Estimates only: a machine-learned model predicted what each named method would give, and no value below is a calculation or measurement. Some random noise has been added.

Going by ML-predicted hybrid DFT (HSE06), the complex binding energy (energy cost of separating the pair) for neutral defects for N replacing Si complexed with interstitial Zr in zinc-blende SiGe (ordered alloy) should be 2.4 eV.
The ML-predicted hybrid DFT (HSE06) functional places the trapping energy (energy released when the neutral cluster binds one more neutral interstitial) for a dopant-vacancy complex of composition Sb3V in diamond-cubic Ge (Fd-3m) with the Fe_i defect attached at 2.48 eV.
For the PSb3V complex in diamond-cubic Ge (Fd-3m), the ML-predicted hybrid DFT (HSE06) total complex binding energy (summed formation energies of the neutral constituents minus that of the neutral cluster) is about 6.1 eV.
In this work, the pair binding energy for neutral pair from neutral constituents (> 0 is attractive) for C on Si's site next to Re on Ge's site in zinc-blende SiGe (F-43m, an ordered alloy) at the ML-predicted hybrid DFT (HSE06) level is 0.88 eV.
With the ML-predicted hybrid DFT (HSE06) functional, the pairing energy (neutral pair from neutral constituents, energy released on pairing) for silicon-site manganese complexed with a scandium interstitial in zinc blende Si0.5Ge0.5 (ordered alloy structure) works out to 2.23 eV.
The ML-predicted hybrid DFT (HSE06) prediction for the total neutral-cluster binding energy of a vacancy whose nearest neighbours include two Mg and two Sb in Si is about 7.3 eV.
The pairing energy for neutral defects (positive if bound) obtained with ML-predicted hybrid DFT (HSE06) for the Au-As pair (Au_i–As_Ge) in zinc-blende SiGe (ordered alloy phase) is 0.78 eV.
ML-predicted hybrid DFT (HSE06) E_bind (neutral defects, positive if bound) for Au_Si-Fe_Si in zinc-blende SiGe (alloy in an ordered configuration): 0.60 eV.
For one Ni atom in an interstitial position bound to a vacancy whose nearest neighbours include three Mg in diamond cubic silicon (Fd-3m), the incremental binding energy (separate cluster and interstitial minus the combined complex, all neutral) expected from ML-predicted hybrid DFT (HSE06) is 1.65 eV.
Result for a vacancy decorated with one S and three Be on adjacent substitutional sites in diamond-cubic germanium, ML-predicted hybrid DFT (HSE06) level, total binding energy (energy released on assembling the neutral cluster from isolated neutral defects): 3.9 eV.
For a defect pair of vanadium in an interstitial position and Ru incorporated on the Ge sublattice in zinc-blende SiGe (F-43m, compositionally ordered alloy), the binding energy (positive if they attract) (between neutral defects) at the ML-predicted hybrid DFT (HSE06) level of theory is about 1.9 eV.
The value we adopt for the ML-predicted hybrid DFT (HSE06) trapping energy (energy released when the neutral cluster binds one more neutral interstitial) of germanium (Ge) containing a single Ni interstitial attached to the vacancy-dopant cluster Te2V is about 2.4 eV.
The predicted binding energy for neutral defects (positive means attraction) for a Ge vacancy defect neighboring substitutional Y on the Si site (v_Ge–Y_Si) in zinc-blende SiGe (an ordered alloy), using ML-predicted hybrid DFT (HSE06), is 3.3 eV.
Entry for the (Li(Si)–Ta(i)) defect complex in diamond cubic Si: ML-predicted hybrid DFT (HSE06) association energy (neutral defects, energy released on pairing) = about 2.7 eV.
At the ML-predicted hybrid DFT (HSE06) level, the binding energy (positive if they attract) (between neutral defects) for a substitutional Ru dopant next to a substitutional Sr dopant in diamond-cubic Ge (Fd-3m) is 1.3 eV.
Applied to a manganese–bismuth defect pair (Mn_i–Bi_Ge) in α-germanium, ML-predicted hybrid DFT (HSE06) gives the binding energy (positive if they attract) (between neutral defects) as 0.6 eV.
Turning to a nearest-neighbor Sn_Ge–Coᵢ pair in zinc-blende SiGe (ordered alloy), the ML-predicted hybrid DFT (HSE06) E_bind for neutral defects (energy released on pairing) amounts to 0.12 eV.
[ML-predicted hybrid DFT (HSE06)] The binding energy (positive if they attract) (between neutral defects) for the aluminum-oxygen pair (Alᵢ–O(Si)) in zinc blende Si₀.₅Ge₀.₅ (compositionally ordered alloy) is 4.3 eV.
